Compound & Symmetry & Functional & K [GPa] \\
\hline
hexagonal SiScO$_{3}$ & P6$_{3}$cm & ML-r2SCAN+U & 141 \\
trigonal Tl$_{5}$AcS$_{4}$ & P3$_{1}$ & ML-r2SCAN+rVV10 & 26 \\
rhombohedral Sc$_{8}$Ge$_{3}$PSe$_{4}$ & R-3m & ML-r²SCAN & 84 \\
Nb5VPt2 & P-4m2 & ML-r²SCAN & 211 \\
tetragonal Hg$_{4}$MgSe$_{5}$ & I-4m2 & ML-r2SCAN+rVV10 & 53 \\
RbK3S2 & P-4m2 & ML-r²SCAN & 21 \\
HfIrIn & Imma & ML-r²SCAN & 165 \\
orthorhombic Sr$_{6}$Ni$_{16}$Ge$_{12}$B$_{4}$C & Pbam & ML-r²SCAN & 105 \\
monoclinic Sr$_{5}$Al$_{6}$ & C2/m & ML-r²SCAN & 31 \\
MnMg7 & Fm-3m & ML-r²SCAN & 42 \\
tetragonal HfTi$_{2}$S$_{6}$ & I4$_{1}$ & ML-r2SCAN+rVV10 & 35 \\
monoclinic Hf$_{2}$Zr$_{2}$AlCrO$_{11}$ & P2$_{1}$/c & ML-r2SCAN+U & 213 \\